Properties predicted by machine learning for possibly hypothetical materials (not first-principles results):

Na2MgSnS4 (P2/c) / ML-r²SCAN+rVV10 / electron effective mass 0.6 m_0
KBa2Ga2F11 (I4/mmm) / ML-DFT (r2SCAN) / electron effective mass 0.6 m_0
Na2TiTl6CrCl14 (I-42m) / ML-r²SCAN+U / electron effective mass 7 m_0
SiNOF5 (P1) / ML-r²SCAN+rVV10 / electron effective mass 16 m_0
Ba2Sr4Ti2Ge3O16 (P21/m) / ML-DFT (r2SCAN) / electron effective mass 2.3 m_0
K2O2S (I4/mmm) / ML-DFT (r2SCAN) / electron effective mass 2.0 m_0
Rb3VBr6 (P21/c) / ML-r²SCAN+U+rVV10 / electron effective mass 25 m_0
Ba3Sr3Sb2P4 (P-62m) / ML-r²SCAN+rVV10, without spin-orbit coupling, over all directions / electron effective mass 0.3 m_0
C15H12N2S3 (P21) / ML-r²SCAN+rVV10 / electron effective mass 6 m_0
Sr3Mg3In2N6 (P31c) / ML-DFT (r2SCAN) / electron effective mass 0.19 m_0
CaNi2O4 (C2/m) / ML-r²SCAN+U / electron effective mass 1.7 m_0
potassium hexatitanate (C2/m) / ML-DFT (r2SCAN) / electron effective mass 6 m_0